Properties predicted by machine learning for materials that may not exist:

Within ML-r2SCAN+rVV10, Fm-3m Pd(110) on Pm-3m TbHg(110) is found to have a d_min (film–substrate) of 2.6 angstrom.
a film of cubic CaSe(100) on cubic ScAuSn(100) was studied in ML-r2SCAN+rVV10, where its d_min (film–substrate) equals 2.8 angstrom.
Within ML-r2SCAN+rVV10, a film of cubic Cu15Si4(110) on orthorhombic BiF3(010) is found to have a d_min (film–substrate) of 1.9 angstrom.
Within ML-r2SCAN+rVV10, a film of monoclinic ZrTe3(001) on cubic Ca2Ta2O7(100) is found to have a d_min (film–substrate) of 2.7 angstrom.
Within ML-r2SCAN+rVV10, Fm-3m PaN(100) on Pnma MoO3(100) is found to have a d_min (film–substrate) of 2.2 angstrom.
Within ML-r2SCAN+rVV10, a film of tetragonal TeO2(100) on rhombohedral NdAlO3(10-14) is found to have a d_min (film–substrate) of 2.1 angstrom.
a film of cubic Ge(100) on tetragonal NbPd3(001), lattice match 2 was studied in ML-r2SCAN+rVV10, where its d_min (film–substrate) equals 2.5 angstrom.
Within ML-r2SCAN+rVV10, Fm-3m TiC(100) on F-43m GaN(110) is found to have a d_min (film–substrate) of 2.0 angstrom.
a film of cubic VRh3(100) on trigonal SrMg2Bi2(0001), lattice match 2 was studied in ML-r2SCAN+rVV10, where its d_min (film–substrate) equals 2.6 angstrom.
a film of hexagonal Zr2InN(0001) on cubic PdSb2(111) was studied in ML-r2SCAN+rVV10, where its d_min (film–substrate) equals 2.7 angstrom.
a film of tetragonal ScVO4(100) on tetragonal TeO2(110) was studied in ML-r2SCAN+rVV10, where its d_min (film–substrate) equals 2.1 angstrom.
Within ML-r2SCAN+rVV10, Pm-3m LuPd(100) on Fm-3m CaS(100) is found to have a d_min (film–substrate) of 2.7 angstrom.
a film of tetragonal Mo2N(001) on cubic HoN(100) was studied in ML-r2SCAN+rVV10, where its d_min (film–substrate) equals 2.2 angstrom.
Within ML-r2SCAN+rVV10, a film of orthorhombic InGaN2(010) [wurtzite (10-10)] on cubic Lu2O3(110) is found to have a d_min (film–substrate) of 2.1 angstrom.
Within ML-r2SCAN+rVV10, a film of monoclinic Bi2O3(11-1) on orthorhombic CsCuO(110) is found to have a d_min (film–substrate) of 2.7 angstrom.
a film of cubic Mo3Ge(100) on hexagonal CdSe(11-20) was studied in ML-r2SCAN+rVV10, where its d_min (film–substrate) equals 2.6 angstrom.